Estimates from a network trained on simulations for possibly hypothetical materials.

We ran ML-RPBE on a (001) slab of Sc$_{8}$InCo$_{4}$CuAg$_{2}$ (space group No. 123) and found that its ΔE_S (RPBE) is -3.30 eV.
When a (10-10) slab of KZr$_{6}$Se$_{8}$ (space group No. 174) is calculated with ML-RPBE, the adsorption energy of OH calculated with the RPBE functional is -2.28 eV.
We ran an ML model of the study of adsorption in HSE06 (starting from r2SCAN's structures) on a (310) slab of CaIrGe$_{3}$ (space group No. 223) and found that its E$_{ad}$ of O using HSE06 is -0.70 eV.
We ran an ML model of the study of adsorption in HSE06+D4 (starting from r2SCAN+rVV10's structures) on a (0001) slab of LiFe$_{6}$Ga$_{5}$ (space group No. 166) and found that its adsorption energy of sulfur from HSE06 with the D4 dispersion correction is -1.99 eV.
We ran ML-RPBE on a (151) slab of CaSr$_{2}$Bi$_{2}$ (space group No. 63) and found that its ΔE_O (RPBE) is -0.65 eV.
When a (110) slab of NiZrSnSe$_{3}$ (space group No. 63) is calculated with ML-r2SCAN, the sulfur adsorption energy calculated with the r²SCAN functional is -0.26 eV.
We ran ML-RPBE on a (001) slab of CaY$_{2}$GeC (space group No. 123) and found that its ΔE_N (RPBE) is -1.19 eV.
We ran ML-RPBE on a (10-14) slab of Ba$_{7}$ZrIn$_{3}$Ga$_{8}$Cu$_{5}$ (space group No. 166) and found that its ΔE_Cl (RPBE) is -2.38 eV.
We ran an ML model of the study of adsorption in HSE06+D4 (starting from r2SCAN's structures) on a (11-20) slab of InScO$_{3}$ (space group No. 194) and found that its adsorption energy of fluorine from HSE06 with the D4 dispersion correction is 0.69 eV.
We ran an ML model of the study of adsorption in HSE06+D4 (starting from r2SCAN+rVV10's structures) on a (001) slab of Ti$_{3}$FB$_{5}$ (space group No. 63) and found that its HSE06-D4 adsorption energy of CO is -2.00 eV.
We ran ML-RPBE on a (110) slab of Co$_{2}$VO$_{6}$ (space group No. 136) and found that its ΔE_S (RPBE) is 0.42 eV.
We ran ML-RPBE on a (0001) slab of Sc$_{2}$Zn$_{3}$Mg (space group No. 166) and found that its ΔE_N (RPBE) is -1.53 eV.
We ran ML-BEEF-vdW, on RPBE's structures on a (113) slab of Ba$_{5}$Mg$_{4}$Ag (space group No. 123) and found that its H adsorption energy (BEEF-vdW) is -0.46 eV.
When a (110) slab of Sc$_{2}$NiSn$_{6}$ (space group No. 65) is calculated with ML-r2SCAN, the oxygen adsorption energy calculated with the r²SCAN functional is -1.50 eV.
When a (10-12) slab of MgPt$_{3}$Ga$_{2}$ (space group No. 164) is calculated with ML-RPBE, the ΔE_N (RPBE) is 1.03 eV.
We ran ML-RPBE on a (131) slab of CaPdSr$_{2}$ (space group No. 63) and found that its ΔE_H (RPBE) is -0.50 eV.